Calculated results with some random noise added

Calculations on Al$_{i}$ migration in zinc blende GaAs in F$\bar{4}$3m (charge state +1) with approximate r2SCAN yield a 3D migration barrier of 1.49 eV.
With approximate HSE06, we obtain for Sn on the Ga site complexed with Si on the Ga site in InGaZnO$_{4}$ in P2/m (ordered arrangement of the alloy atoms) (remark: at or just beyond a band edge in HSE06) a (+2/0) charge transition level above the VBM of 3.65 eV.
Calculations on Vac$_{W}$-mediated Sn$_{W}$ diffusion in bcc W in Im$\bar{3}$m with approximate r2SCAN yield a 3D migration barrier of 2.37 eV.
With approximate HSE06, we obtain for S on the O site complexed with Mg on the Ga site in monoclinic Ga$_{2}$O$_{3}$ (remark: Mg_Ga–S_O(+5) has rearranged away from the named sites; Mg_Ga–S_O(+5) may not be converged; S_O(+4) may not be converged; the host may rearrange around S_O(+4)) a complex binding energy (Fermi level at the host's own trapped hole's level, positive means attraction) of 3.21 eV.